Estimates for ideal, clean interfaces

NbFeSb(110)/PbZrO3(100) junction by ML-estimated r2SCAN+rVV10 → work of separation 1.09 J/m²
NiAl(110)/Th2N2Te(101) junction by ML-estimated r2SCAN+rVV10 (remark: this method failed a lab check: work of separation) → work of separation 1.16 J/m²
TmAu(110)/Na3As(10-10) junction by ML-estimated r2SCAN+rVV10 (remark: this method failed a lab check: work of separation) → work of separation 0.86 J/m²
ZrPtGe(001)/SrAg5(10-10) junction by ML-estimated r2SCAN+rVV10 → work of separation 2.07 J/m²
Zn(10-10)/CoAl(110) junction by ML-estimated r2SCAN+rVV10 → work of separation 2.59 J/m²
Pnnm RuAs2(010) on P-3m1 SrMg2N2(0001) by ML-estimated r2SCAN+rVV10 → work of separation 1.11 J/m²
CuAl2(110)/NbRuSb(110) junction by ML-estimated r2SCAN+rVV10 (remark: this method failed a lab check: work of separation) → work of separation 2.72 J/m²
ThGe(100)/tetragonal YSi2(001) junction by ML-estimated r2SCAN+rVV10 → work of separation 1.87 J/m²
Ni(001) on Nb2C(01−11) (anti-CdI2 structure) by ML-estimated r2SCAN+rVV10 (remark: this method has passed no lab check, and failed one on pairs that react) → work of separation 4.24 J/m²
R3m MoS2(0001) on Fm-3m GeTe(100) by ML-estimated r2SCAN+rVV10 → work of separation 0.33 J/m²
SrTl(111)/HfO2(011) (Pbca) junction by ML-estimated r2SCAN+rVV10 (remark: this method failed a lab check: work of separation) → work of separation 1.42 J/m²
LaRu2(110)/HfW2(110) junction by ML-estimated r2SCAN+rVV10 → work of separation 5.63 J/m²
WC(10-10)/PtP2(100) junction by ML-estimated r2SCAN+rVV10 (remark: this method failed a lab check: work of separation) → work of separation 3.2 J/m²
Ho(10-11)/TaNi2(112) junction by ML-estimated r2SCAN+rVV10 → work of separation 3.97 J/m²
P63/mmc Mg(10-11) on R-3m Ba3As2O8(01-12) by ML-estimated r2SCAN+rVV10 (remark: this method failed a lab check: work of separation) → work of separation 0.88 J/m²
Pt2B(0001)/TiRu(110) junction by ML-estimated r2SCAN+rVV10 → work of separation 4.71 J/m²